{"compound": "ZnGaSi19AgTe11", "space_group": "P21, No. 4", "method": "ML-r2SCAN+rVV10", "hole mass [m_e]": 0.64}
{"compound": "Ge/Zn0.3125Mg0.6875S0.875Te0.125 interface on a (001) Si substrate", "method": "ML-HSE06 with spin–orbit coupling", "remark": "this method failed a lab check", "electron barrier from the first layer into the second [eV]": 0.12}
{"compound": "(301)-oriented YbNi2P2 surface", "space_group": "I4/mmm, No. 139", "method": "an ML model of the study of adsorption in HSE06+D4 (starting from r2SCAN's structures)", "adsorption energy of CO by HSE06+D4 [eV]": -1.48}
{"compound": "Ba4Sn3O10", "space_group": "I4/mmm, No. 139", "system": "N-for-O substitution", "method": "ML-r2SCAN with HSE06 band edges", "remark": "further charges may be stable", "transition level above valence band (+1/0) [eV]": 1.27}
{"compound": "TlScS2", "space_group": "P3m1, No. 156", "method": "ML-r2SCAN+rVV10, quasi-harmonic to first order", "mean linear thermal expansion at 300 K by r2SCAN [10⁻⁶/K]": 13.7}
{"compound": "γ-Sr2GeSe4(100) on orthorhombic LaYO3(100)", "method": "ML-r2SCAN+rVV10 with HSE06 band edges", "valence offset (film less substrate) [eV]": 0.92}
{"compound": "amorphous Sb16S4Se80", "method": "ML-r2SCAN+rVV10", "remark": "a learned potential made the glass", "formation energy [eV/atom]": 0.01}
{"compound": "(100)-oriented TaVP surface", "space_group": "Pnma, No. 62", "method": "ML-r2SCAN", "work function [eV]": 4.40}
{"compound": "zinc fluorozirconate (ZnZrF6)", "space_group": "R-3, No. 148", "method": "ML-r2SCAN+U", "mean electron effective mass [electron masses]": 6.0}
{"compound": "Mg3V2S8", "space_group": "R-3m, No. 166", "system": "vacancy on the Mg sublattice", "method": "ML-r2SCAN with HSE06 band edges", "remark": "further charges may be stable", "transition level above valence band (0/-1) [eV]": 0.71}
{"compound": "amorphous 48.4La2O3-41.3TiO2-10.3Ta2O5 (mol%)", "method": "ML-r2SCAN+rVV10", "remark": "a learned potential made the glass", "formation energy [eV/atom]": -3.61}
{"compound": "amorphous Mg0.41Si0.4La0.19O1.032N0.308", "method": "ML-HSE06", "remark": "a learned potential made the glass", "predicted gap with tail states [eV]": 4.20}